Machine-learning estimates for real and hypothetical materials.

According to ML-r2SCAN+rVV10, amorphous W75Zr12La10Co3 oxide (remark: a learned potential made the glass) has a per-atom formation energy of -2.51 eV atom⁻¹.
According to ML-r2SCAN+rVV10, La2O3–B2O3–GeO2–SiO2 glass (21.1 mol% La2O3, 19.7 mol% B2O3, 36.6 mol% GeO2, 22.5 mol% SiO2) (remark: a learned potential made the glass) has a per-atom formation energy of -2.78 eV atom⁻¹.